1. Tl(0001)/monolayer MoTe2 contact: ML-r2SCAN+rVV10 work of adhesion W_adh for rigid separation 0.48 J m⁻²
2. PdCl2 in bilayer form: ML-r2SCAN+rVV10 (remark: this method failed a lab check) W_sep 0.258 J m⁻²
3. Ac1 Bi1 O6 Pd1 (R3): ML-r2SCAN meta-GGA high-frequency dielectric constant ε∞ 6.12
4. Hf1 V2 (0001) (P-3m1): ML-r2SCAN+rVV10 work function Φ 3.62 eV
5. Ca1 Cl2 N2 Sr3 (Cm): ML-HSE06 hybrid DFT predicted bandgap energy 3.04 eV
6. N10 Sm1 Th3 Y6 (103) (Pmmm): an ML model of the study of adsorption in HSE06+D4 (starting from r2SCAN's structures) E_ads(H) from HSE06+D4 -0.58 eV
7. Ca1 Mg1 Mo6 S8 (P1), at 300 K: ML-r2SCAN+rVV10 κL (isotopically pure) 1.67 W m⁻¹ K⁻¹
8. Ca3 P2 (Ia-3), neutral V_{P} center, P-rich: ML-r2SCAN meta-GGA formation enthalpy 3.92 eV